Rough figures, taken from calculations and perturbed at random

Formula	Space group	Case	Functional	Remark	Result
alpha-Al2O3	-	silicon on the aluminum site next to a vacant aluminum site	approximate HSE06	Si_Al–v_Al can rearrange into a lower defect	transition level for 0/-1 relative to the VBM 1.73 eV
Si3N4	-	H_i with charge +1, β-phase	approximate r2SCAN	-	migration barrier (along [0 0 1]) 0.92 eV
4H-SiC	-	nearest-neighbor pair of a V_Si vacancy and a vacancy on the Si site	approximate HSE06	v_Si–v_Si(0) can rearrange into a lower defect; v_Si can rearrange into a lower defect	binding energy (positive if they attract) (v_Si(0) + v_Si(0) → v_Si–v_Si(0)) 0.7 eV
NiSi	Pnma	Pt_Ni–V_Ni pair, orthorhombic	approximate r2SCAN	-	kinetic barrier to long-range diffusion (along [0 1 0]) 2.32 eV
Sc2O3	Ia-3	B hopping via vacancies, bixbyite, on Sc's site, paired with a vacancy of Sc, charge -3	approximate r2SCAN	-	migration barrier (in all three dimensions) 2.45 eV
bixbyite In2O3	-	Si on the In sublattice and the Ge_In substitutional defect side by side	approximate HSE06	-	neutral complex dissociation energy -0.52 eV
α-GaN	-	complex of aluminum substituting for gallium and a phosphorus atom occupying a nitrogen site	approximate HSE06	-	(+1/0) level measured from the valence band maximum 0.31 eV
BN	F-43m	C_B-C_N complex	approximate HSE06	at or just beyond a band edge in HSE06	energy of the 0/-2 transition below the conduction band bottom 0.31 eV